Predictions of a model fitted to DFT (not first-principles results):

- Al0.6Sc0.4O1.5/SiGe gate stack: ML-r2SCAN with hybrid band edges (remark: a learned potential made the glass; this method failed a lab check) electron barrier 2.2 eV
- TlVTeO6 in Cc, no. 9: ML-r2SCAN+U and HSE06 static dielectric constant 24
- Ba6HgAs2 in C2/m, no. 12: ML-r2SCAN+D4 bulk modulus 13 GPa
- Rh3Al2Mg in P4/mmm, no. 123: ML-DFT-r2SCAN shear modulus 111 GPa
- Al2O3 with a crystalline Ti3Ni overlayer: ML-DFT-r2SCAN (remark: a learned potential made the glass) unrelaxed work of separation 4.1 J/m²
- Li6MnP4RhO16 in C2/c, no. 15: ML-r2SCAN+U (remark: without LO-TO splitting) highest zone-center phonon frequency 1169 cm-1
- Sn(101) contact to SmSF(001): ML-r2SCAN+rVV10 with HSE06 band edges (remark: this method failed a lab check; 4f levels left out) electron barrier -0.1 eV
- LiI(100) covered by OsP2(101): ML-r2SCAN+rVV10 with HSE06 band edges valence offset (film less substrate) 1.6 eV